1. LaNa3O3 [No. 1]: ML-DFT-r2SCAN longitudinal e_max 0.6 C m⁻²
2. amorphous Se-Te-Al-As (17 at.% Te, 13 at.% Al and 11 at.% As, balance Se): ML-r²SCAN+rVV10 (remark: a learned potential made the glass) mean number of nearest neighbours 3
3. MgO6Y2Zr [No. 14]: ML-DFT-r2SCAN mass-specific isochoric heat capacity at 298 K 0.50 kJ/(kg K)
4. Ba3InS6Sc [No. 167]: ML-r²SCAN+rVV10 elastic constant C33 135 GPa
5. ZnSnC2O6 [C2/c]: ML-DFT-r2SCAN shear-wave speed c_s 2.2 km s⁻¹
6. CsLa7Ge3Se5 [P21/m]: ML-DFT-r2SCAN modulus of elasticity in tension 64 GPa
7. Ca9LaAg6Au4 [F-43m]: ML-DFT-r2SCAN E_coh 3.1 eV per atom
8. C9Cd24N4 [No. 87], neutral N vacancy (VN): ML-DFT-r2SCAN total magnetic moment change ΔM upon vacancy formation 0.00 Bohr magnetons
9. Mg2GeSiN4 [Pmn21], interstitial K: ML-r²SCAN, against HSE06's band edges deepest defect transition level, from the nearer of the VBM and CBM 0.7 eV
10. CNaSSb [No. 62]: ML-DFT-r2SCAN refractive index n 2.4
11. chalcopyrite BeP2Si: ML-DFT-r2SCAN elastic constant C44 94 GPa
12. FIRb [No. 139]: ML-r²SCAN+rVV10 hole effective mass m_h* in the (001) plane 2.5 mₑ
13. CdMo2O10P2 [No. 1]: ML-r²SCAN+U energy advantage of parallel spin alignment over the best alternative arrangement -4 meV per magnetic atom
14. Ni7Pt45Ta7Y5 [No. 123]: ML-DFT-r2SCAN Fermi-surface rms average of v_F 2.5 ×10⁵ m/s
15. LiMn(CO3)2 [P-1]: ML-r²SCAN+U shifted to the HSE06 gap energy at which direct absorption first reaches 1 per micrometre 3.3 eV
16. Ca3O11PbPtSn2 [No. 143]: ML-r²SCAN + spin-orbit coupling r2SCAN gap with SOC 1.9 eV
17. Ag2CuZrS4 [I-4]: ML-DFT-r2SCAN elastic constant C33 71 GPa
18. amorphous B42Al26Si17Yb15 oxide: ML-r²SCAN+rVV10 (remark: a learned potential made the glass) mean coordination of the cations 4.0
19. ordered Mg0.5Cd0.5Se [No. 160], neutral Mg vacancy (VMg), μ_Mg at the Mg-rich limit: ML-DFT-r2SCAN change in total magnetic moment 0.0 Bohr magnetons
20. As6CuO24Sb3 [No. 1]: ML-r²SCAN+U universal anisotropy index A^U 1.1
21. CaGa3Lu4Pd2 [No. 139]: ML-DFT-r2SCAN Fermi-surface rms average of v_F 4.1 ×10⁵ m/s
22. BiCs4NiP3Pd [No. 38]: ML-r²SCAN shifted to the HSE06 gap n(0) 2.8
23. Bi2Mg2S4Sr3Te4 [No. 1]: ML-r²SCAN+rVV10 shifted to the HSE06 gap n(0) 2.9
24. LaLiMo2O8 [No. 82]: ML-DFT-r2SCAN m*_DOS (electrons) 5 mₑ